## WS2 monolayer–a-SmTaO4 interface
ML-r²SCAN with hybrid band edges results
remark: a learned potential made the glass; this method failed a lab check; 4f levels left out
electron barrier: 1.92 eV

## amorphous Zr0.7Be0.3O1.7 on Si
ML-r²SCAN with hybrid band edges results
remark: a learned potential made the glass; this method failed a lab check
electron barrier: 1.33 eV

## GaN–a-GaO1.09N0.27 interface
ML-r²SCAN with hybrid band edges results
remark: a learned potential made the glass; this method failed a lab check
electron barrier: 0.17 eV

## 4H-SiC–a-La0.9Ca0.1O2 interface
ML-r²SCAN with hybrid band edges results
remark: a learned potential made the glass; this method failed a lab check
electron barrier: 0.25 eV

## 4H-SiC–a-N0.8B0.2O1.5 interface
ML-r²SCAN with hybrid band edges results
remark: a learned potential made the glass; this method failed a lab check
electron barrier: 1.92 eV

## amorphous InNbO4 on Si
ML-r²SCAN with hybrid band edges results
remark: a learned potential made the glass; this method failed a lab check
electron barrier: 0.03 eV

## amorphous Ta0.7Ho0.3O2.2 on 4H-SiC
ML-r²SCAN with hybrid band edges results
remark: a learned potential made the glass; this method failed a lab check; 4f levels left out
electron barrier: 0.32 eV

## amorphous Pr0.9Sc0.1O1.5 on GaN
ML-r²SCAN with hybrid band edges results
remark: a learned potential made the glass; this method failed a lab check; 4f levels left out
electron barrier: 1.46 eV

## Ge–a-Si0.9Mg0.1O1.9 interface
ML-r²SCAN with hybrid band edges results
remark: a learned potential made the glass; this method failed a lab check
electron barrier: 4.27 eV

## InGaAs2–a-Ta0.7Al0.3O2.2 interface
ML-r²SCAN with hybrid band edges results
remark: a learned potential made the glass; this method failed a lab check
electron barrier: 2.32 eV

## 4H-SiC–a-SmPO4 interface
ML-r²SCAN with hybrid band edges results
remark: a learned potential made the glass; this method failed a lab check; 4f levels left out
electron barrier: 2.60 eV

## Ge–a-Tm0.7La0.3O1.29N0.14 interface
ML-r²SCAN with hybrid band edges results
remark: a learned potential made the glass; this method failed a lab check; 4f levels left out
electron barrier: 2.39 eV

## MoS2 monolayer–a-Nd2Ge2O7 interface
ML-r²SCAN with hybrid band edges results
remark: a learned potential made the glass; this method failed a lab check; 4f levels left out
electron barrier: 2.30 eV

## GaN–a-Tm0.8Ga0.2O1.6 interface
ML-r²SCAN with hybrid band edges results
remark: a learned potential made the glass; this method failed a lab check; 4f levels left out
electron barrier: 1.28 eV

## amorphous Dy0.5Sn0.5O1.71N0.19 on GaN
ML-r²SCAN with hybrid band edges results
remark: a learned potential made the glass; this method failed a lab check; 4f levels left out
electron barrier: -0.12 eV

## amorphous Y0.8Zr0.2O1.6 on monolayer WS2
ML-r²SCAN with hybrid band edges results
remark: a learned potential made the glass; this method failed a lab check
electron barrier: 3.01 eV

## amorphous Y2Zn2O5 on 4H-SiC
ML-r²SCAN with hybrid band edges results
remark: a learned potential made the glass; this method failed a lab check
electron barrier: -0.93 eV

## GaN–a-Y0.8B0.2O1.5 interface
ML-r²SCAN with hybrid band edges results
remark: a learned potential made the glass; this method failed a lab check
electron barrier: 1.87 eV

## 4H-SiC–a-Ge2Nb2O9 interface
ML-r²SCAN with hybrid band edges results
remark: a learned potential made the glass; this method failed a lab check
electron barrier: 0.32 eV

## MoSe2 monolayer–a-Ba0.6Hf0.4O1.4 interface
ML-r²SCAN with hybrid band edges results
remark: a learned potential made the glass; this method failed a lab check
electron barrier: 3.12 eV

## amorphous Nd2Zr2O7 on GaN
ML-r²SCAN with hybrid band edges results
remark: a learned potential made the glass; this method failed a lab check; 4f levels left out
electron barrier: 1.54 eV

## MoS2 monolayer–a-Ca0.7Ta0.3O1.45 interface
ML-r²SCAN with hybrid band edges results
remark: a learned potential made the glass; this method failed a lab check
electron barrier: 3.32 eV

## 4H-SiC–a-Ga0.6P0.4O1.9 interface
ML-r²SCAN with hybrid band edges results
remark: a learned potential made the glass; this method failed a lab check
electron barrier: 1.15 eV

## 4H-SiC–a-Sc0.5Si0.5O1.07N0.46 interface
ML-r²SCAN with hybrid band edges results
remark: a learned potential made the glass; this method failed a lab check
electron barrier: 1.31 eV

## InGaAs2–a-ZrO1.45N0.36 interface
ML-r²SCAN with hybrid band edges results
remark: a learned potential made the glass; this method failed a lab check
electron barrier: 1.87 eV

## SiGe–a-La0.7Ta0.3O1.8 interface
ML-r²SCAN with hybrid band edges results
remark: a learned potential made the glass; this method failed a lab check
electron barrier: 2.20 eV

## amorphous Hf0.6Lu0.4O1.54N0.17 on GaN
ML-r²SCAN with hybrid band edges results
remark: a learned potential made the glass; this method failed a lab check
electron barrier: 1.57 eV

## Si3Ge–a-Al0.5B0.5O1.09N0.27 interface
ML-r²SCAN with hybrid band edges results
remark: a learned potential made the glass; this method failed a lab check
electron barrier: 2.50 eV

## Si–a-Ta2Ti2O9 interface
ML-r²SCAN with hybrid band edges results
remark: a learned potential made the glass; this method failed a lab check
electron barrier: 0.33 eV

## GaN–a-Lu0.6Al0.4O1.5 interface
ML-r²SCAN with hybrid band edges results
remark: a learned potential made the glass; this method failed a lab check
electron barrier: 1.79 eV

## 4H-SiC–a-Al2Hf2O7 interface
ML-r²SCAN with hybrid band edges results
remark: a learned potential made the glass; this method failed a lab check
electron barrier: 1.09 eV

## MoSe2 monolayer–a-Al0.8Si0.2O1.6 interface
ML-r²SCAN with hybrid band edges results
remark: a learned potential made the glass; this method failed a lab check
electron barrier: 1.81 eV